Surrogate-model predictions

compound	method	remark	W_sep [J m-2]
hexagonal Cd(0001) on chalcopyrite CuAlTe2(001)	surrogate r2SCAN+rVV10	this method failed a lab check: work of separation	0.4
cubic GaSb(110) on monoclinic ZrS3(001)	surrogate r2SCAN+rVV10	-	0.3
cubic LuMg(100) on cubic KZnF3(100)	surrogate r2SCAN+rVV10	this method failed a lab check: work of separation	2.9
Pm-3m VIr3(100) on P-3m1 PtSe2(0001)	surrogate r2SCAN+rVV10	-	2.3
cubic ScSb(100) on cubic Fe(111)	surrogate r2SCAN+rVV10	-	2.2
antifluorite Ir2P(110) on orthorhombic GeSe(100)	surrogate r2SCAN+rVV10	this method failed a lab check: work of separation	1.5
tetragonal MoO2(100) on cubic InSb(100)	surrogate r2SCAN+rVV10	this method failed a lab check: work of separation	0.5
P21/c Pt5Se4(001) on P6/mmm ThNi2(10-10)	surrogate r2SCAN+rVV10	-	2.6
cubic SrCl2(110) on tetragonal RuIn3(101)	surrogate r2SCAN+rVV10	-	0.6
fluorite-type NiSi2(110) on cubic BAs(110)	surrogate r2SCAN+rVV10	this method failed a lab check: work of separation	1.9
tetragonal SrNb4O6(001) on tetragonal BaO2(001)	surrogate r2SCAN+rVV10	this method failed a lab check: work of separation	1.1
R-3m Bi(01-12) on P63mc CdSe(10-10)	surrogate r2SCAN+rVV10	this method failed a lab check: work of separation	0.4
cubic Mo3Si(100) on tetragonal BaMoO4(001)	surrogate r2SCAN+rVV10	this method failed a lab check: work of separation	1.1
monoclinic Pt6Si5(001) on fcc Ni(111)	surrogate r2SCAN+rVV10	-	4.2
I4/mmm VNi3(001) on P-3m1 AgScSe2(10-12)	surrogate r2SCAN+rVV10	this method failed a lab check: work of separation	2.2
spinel ZnCr2O4(100) on orthorhombic Pb2OClF(010)	surrogate r2SCAN+rVV10	-	1
orthorhombic Rh2S3(100) on cubic HfPdSn(110)	surrogate r2SCAN+rVV10	-	2.3
cubic ZrRu(111) on cubic AuZn(110)	surrogate r2SCAN+rVV10	-	3.6
rhombohedral GaF3(01-12) on orthorhombic PbBr2(001)	surrogate r2SCAN+rVV10	-	0.3
P6/mmm HfB2(10-11) on F-43m SiC(100)	surrogate r2SCAN+rVV10	this method failed a lab check: work of separation	4.9
Fd-3m ScNi2(111) on Im-3m W(110)	surrogate r2SCAN+rVV10	-	5
tetragonal CoPt(100) on tetragonal Nb4O5(100)	surrogate r2SCAN+rVV10	-	3.6
Pnma BaH2(001) on I4122 CdAs2(100)	surrogate r2SCAN+rVV10	-	0.9
P-3m1 MgBr2(0001) on Cmcm KCuO2(010)	surrogate r2SCAN+rVV10	-	0.1